Approximate values from a learned model for real and hypothetical materials (not simulated directly):

Fe2HB2 (Cmmm), (010) surface; ML-r2SCAN meta-GGA; work function Φ: 4.36 eV
Li3YN2 (P-3m1, no. 164), (10-12) surface plane; ML-r2SCAN meta-GGA; surface energy γ: 0.94 J/m2
MgZnMnSiO6 (Cmce, no. 64), (110) surface plane; ML-r2SCAN+U; surface energy γ: 1.22 J/m2
monolayer MoSSe (S side down) on Ti(0001); ML-r2SCAN+rVV10; Wad (unrelaxed): 3.07 J/m2
face-centered cubic metallic silver, dilute-limit Sc incorporation; ML-r2SCAN meta-GGA; enthalpy of solution from the pure element: -0.50 eV
LaCo3Ga2 (P63/mmc); ML-r2SCAN meta-GGA; plasma energy: 3.35 eV
β-AlGa0.5In0.5O3/β-In0.5Al0.5GaO3 heterojunction, pseudomorphic on β-Ga2O3(001); an ML model of a dielectric-dependent hybrid + SOC (remark: this method failed a lab check); valence band offset ΔEv (positive if lower in β-Al0.5In0.5GaO3): -0.21 eV
a-SiO2/a-HfO2 (Ta oxide layer, 3.6×10¹⁴ cations cm⁻²); ML-r2SCAN meta-GGA (remark: a learned potential made the glass; this method failed a lab check; the HfO2 is largely crystalline); change in threshold voltage: -0.220 V
27.9Al2O3-39.7ZrO2-19.1La2O3-13.2TiO2 glass (mol%); ML-r2SCAN meta-GGA (remark: a learned potential made the glass); low-frequency dielectric constant: 18.4
Mg2GaVN4 (Pmn2_1, no. 31), (120) surface plane; ML-r2SCAN meta-GGA; ionisation energy: 4.69 eV
Rb2LiVF6 (Fm-3m, no. 225); ML-r2SCAN+U; hole mass: 23.3 m_e
I-42d SiO2(100) on I23 Bi12GeO20(100); ML-r2SCAN+rVV10 (remark: this method failed a lab check); work of interfacial separation: 2.04 J/m2
interface between Sr(001) and CdF2(110) (fluorite structure); ML-r2SCAN+rVV10 with HSE06 band edges; Schottky barrier to the conduction band: -0.24 eV
Re in contact with Si(001); ML-r2SCAN with HSE06 band edges (remark: this method failed a lab check); Schottky barrier to the conduction band: 0.52 eV
La6Y5Fe4N2 (Cmmm); ML-r2SCAN meta-GGA; plasma energy: 1.73 eV
FrKW2O6F2 (Imm2, no. 44); ML-r2SCAN meta-GGA; conduction-band effective mass: 1.56 m_e
amorphous N55Hf23Ir14H8 at 1.827 g/cm³; ML-r2SCAN+rVV10 (remark: a learned potential made the glass); per-atom formation energy: -1.03 eV/atom
Bi16Zr7SnO40 (Cm); ML-r2SCAN+U; hole mass: 3.3 m_e
Mg3Hg2H6C8O7 (P-1, no. 2); ML-r2SCAN+rVV10; hole mass: 4.6 m_e
Lu2Zr5Sc3V6C4O30 (P1, no. 1); ML-HSE06 hybrid DFT; clamped-ion dielectric permittivity ε(∞): 4.41
AcNiGe (I4_1md, no. 109), (100) surface plane; ML-r2SCAN meta-GGA; work function Φ: 3.24 eV
Sc(NH2SO3)3·2H2O (P-1, no. 2); ML-r2SCAN+rVV10; bulk elastic modulus: 27.1 GPa
ordered Hf0.125Zr0.875MoO4 (I-42m, no. 121), migration of the O vacancy, ion charge: -2, path: the easiest; ML-r2SCAN+U on a learned potential's paths; diffusion barrier: 0.72 eV
YMgTi2Si2 (P21/c); ML-r2SCAN meta-GGA; bulk resistivity at room temperature: 71 uOhm cm
single-layer MoS2 on a CuZn(110) electrode; ML-r2SCAN+rVV10; Wad (unrelaxed): 0.66 J/m2
K3Nb3MoW2O18 (P4bm, no. 100); ML-HSE06 hybrid DFT; predicted band gap: 3.37 eV
Y3TiSn2Ru4 (Pm), (111) surface; ML-r2SCAN meta-GGA; surface energy γ: 1.42 J/m2
Ta6O13(TeO3)2 (P6_3/m, no. 176), Mo_Ta; ML-r2SCAN+rVV10 with HSE06 band edges (remark: further charges may be stable); ε(0/+1) − Ev: 2.78 eV
La2Cr3O12 (C2/c), La migration by the vacancy mechanism, charge: 3, path: the easiest; ML-r2SCAN on a learned potential's paths; diffusion barrier: 2.08 eV
zinc metagermanate (R-3, no. 148), H_O, in the growth that favours it most; ML-r2SCAN with HSE06 band edges (remark: further charges may be stable); defect formation energy E^f for a mid-gap Fermi level: 0.48 eV
Ti3Si2 (P4/mbm); ML-r2SCAN+rVV10; bulk elastic modulus: 154 GPa
AlTiTaN4 (P2/m); ML-r2SCAN meta-GGA; plasma energy: 1.33 eV